Estimates, from a fitted model

ML-estimated Young's modulus [gigapascals]
Ti0.8Zr0.2B2 | 555
Ti0.28Ta0.69V0.021Cr0.009C | 509
Eu2Pd2O7 (No. 227) | 200
Mg2.97Y0.03Sb2 | 40
Co2Mo3Ga (No. 213) | 220
Ta0.5V0.5C | 490
Ce0.98Nd0.02Ni (No. 63) | 48
TiGe | 200
HSi2 | 56
Ti3Ga2Hg3Bi2Sb3 | 65
Mn3Al2Si3 | 220
Ba0.42Ni4Sn9.89Sb2.11 | 110
Co1.52Mn0.48FeGe | 210
KLuF4 (potassium lutetium tetrafluoride) | 64
Zr3Si0.15Ge0.85C2 | 280
Pt0.92Rh0.08 | 180
Si4Ni3 | 200
Fe0.62Ni0.38 | 140
B3Ti2 | 524
Mn2NGe | 180
TmAl3C3 | 300
Cr0.27Zr0.73N0.73 | 310
Pr2SrAl2O7 | 250
HfZrTaMnVN5 | 330